Estimates for ideal, clean interfaces

[surrogate r2SCAN+rVV10] monoclinic indium tantalate (110) on top of hexagonal aluminum nitride (10-10): ideal work of separation = 2.1 J m⁻²
[surrogate r2SCAN+rVV10] rhombohedral nickel(II) sulfide (11-20) on top of C40 tantalum digermanide (10-10): ideal work of separation = 2.24 J m⁻²
[surrogate r2SCAN+rVV10] antiperovskite Ti3AlN (110) on top of tetragonal pentatantalum trisilicide (110): ideal work of separation = 4.25 J m⁻²
[surrogate r2SCAN+rVV10] hexagonal PtSn (10-10) on top of trigonal platinum diselenide (0001): ideal work of separation = 0.62 J m⁻²
[surrogate r2SCAN+rVV10] cubic V3Sb (100) on top of orthorhombic ditungsten carbide (111): ideal work of separation = 4.66 J m⁻²
[surrogate r2SCAN+rVV10] cubic ScPd3 (111) on top of rhombohedral Zr3O (0001): ideal work of separation = 3.93 J m⁻²
[surrogate r2SCAN+rVV10] Heusler Co2FeGa (100) on top of tetragonal CoPt (001): ideal work of separation = 4.95 J m⁻²
[surrogate r2SCAN+rVV10] body-centered tetragonal indium (101) on top of tetragonal zirconium trialuminide (001): ideal work of separation = 1.73 J m⁻²
[surrogate r2SCAN+rVV10] hexagonal SrPd5 (10-10) on top of hexagonal zinc oxide (11-20) (remark: this method failed a lab check: work of separation): ideal work of separation = 1.45 J m⁻²
[surrogate r2SCAN+rVV10] Fm-3m HfC(100) on Fd-3m LiZn(100): ideal work of separation = 1.68 J m⁻²
[surrogate r2SCAN+rVV10] monoclinic cobalt monogermanide (001) on top of hexagonal Ti2AlC (0001): ideal work of separation = 4.33 J m⁻²
[surrogate r2SCAN+rVV10] iridium (111) coating on lithium oxide (111) (antifluorite type) (remark: this method failed a lab check: a work of adhesion's change between two substrates): ideal work of separation = 0.83 J m⁻²
[surrogate r2SCAN+rVV10] F-43m ThNiSn(110) on P-421m BaS3(001): ideal work of separation = 2.43 J m⁻²
[surrogate r2SCAN+rVV10] Pm-3m FeRh(100) on I4/mcm Mo5Ge3(110): ideal work of separation = 4.15 J m⁻²
[surrogate r2SCAN+rVV10] Fd-3m Fe3O4(110) on C2/m Ga2O3(100) (remark: this method failed a lab check: work of separation): ideal work of separation = 1.06 J m⁻²
[surrogate r2SCAN+rVV10] hexagonal beryllium oxide (0001)A on top of orthorhombic TcP3 (100): ideal work of separation = 1.54 J m⁻²
[surrogate r2SCAN+rVV10] cubic iridium (111) on top of monoclinic Nb2Se3 (10-1): ideal work of separation = 1.71 J m⁻²
[surrogate r2SCAN+rVV10] cubic vanadium nitride (100) on top of cubic Pd3Sn (111): ideal work of separation = 1.63 J m⁻²
[surrogate r2SCAN+rVV10] tetragonal zirconium trialuminide (101) on top of cubic ruthenium aluminide (110): ideal work of separation = 3.84 J m⁻²
[surrogate r2SCAN+rVV10] rhombohedral RbDyS2 (11-20) on top of rhombohedral barium hexafluorostannate (01-12): ideal work of separation = 0.78 J m⁻²
[surrogate r2SCAN+rVV10] cubic YPd3 (111) on top of silica (001) [I-42d] (remark: this method failed a lab check: work of separation): ideal work of separation = 2.25 J m⁻²
[surrogate r2SCAN+rVV10] orthorhombic Fe3Al2Si4 (001) on top of monoclinic cobalt monogermanide (100): ideal work of separation = 3.33 J m⁻²
[surrogate r2SCAN+rVV10] bcc tungsten (110) on top of orthorhombic FeAl6 (100): ideal work of separation = 4.24 J m⁻²
[surrogate r2SCAN+rVV10] Fd-3m ScNi2(111) on Fm-3m Co2MnGa(100): ideal work of separation = 4.44 J m⁻²
[surrogate r2SCAN+rVV10] P63/mmc Sr(0001) on R-3m Bi2Te3(0001) (remark: this method failed a lab check: work of separation): ideal work of separation = 1.36 J m⁻²
[surrogate r2SCAN+rVV10] fcc gold (111) on top of tetragonal hafnium oxide (100) (remark: this method failed a lab check: work of separation): ideal work of separation = 0.95 J m⁻²
[surrogate r2SCAN+rVV10] orthorhombic LaRh (010) on top of tetragonal lanthanum oxybromide (001) (remark: this method failed a lab check: work of separation): ideal work of separation = 0.52 J m⁻²
[surrogate r2SCAN+rVV10] orthorhombic magnesium tetraboride (101) on top of cubic zinc selenide (110): ideal work of separation = 1.18 J m⁻²
[surrogate r2SCAN+rVV10] monoclinic barium bismuthate (10-1) on top of monoclinic titanium trisulfide (001): ideal work of separation = 0.59 J m⁻²
[surrogate r2SCAN+rVV10] orthorhombic Ag3Sn (001) on top of cubic gallium antimonide (100) (remark: this method failed a lab check: work of separation): ideal work of separation = 0.94 J m⁻²
[surrogate r2SCAN+rVV10] molybdenum (110) coating on pentatitanium trisilicide (10−10) (Mn5Si3 type) (remark: this method has passed no lab check, and failed one on pairs that react): ideal work of separation = 4.61 J m⁻²
[surrogate r2SCAN+rVV10] monoclinic Ni3Sn4 (001) on top of rock-salt lithium fluoride (100) (remark: this method failed a lab check: work of separation): ideal work of separation = 0.34 J m⁻²